- orthorhombic AgNiAsO3 [P212121, no. 19]: ML-DFT (r2SCAN) me* 2.2 m_e
- orthorhombic Ti2NbGe3 [Cmmm, no. 65]: ML-DFT (r2SCAN) B0 142 GPa
- orthorhombic ZnCdPF [C2221, no. 20]: ML-r²SCAN+rVV10 hole effective mass mp* 0.6 m_e
- trigonal CaZn4S5 [P-31m, no. 162]: ML-DFT (r2SCAN) me* 0.27 m_e
- rhombohedral CuNpO5 [R-3, no. 148]: ML-hybrid DFT (HSE06) estimated band gap Eg 1.8 eV
- trigonal BiSb2 (0001) [P-3m1, no. 164]: ML-RPBE hydrogen adsorption energy calculated with the RPBE functional 0.9 eV
- YIr2Si [I41/amd], (001) surface: ML-DFT (r2SCAN) electron work function 3.8 eV
- monoclinic Pb3Te2I2 [C2/m, no. 12]: ML-hybrid DFT (HSE06) estimated band gap Eg 1.6 eV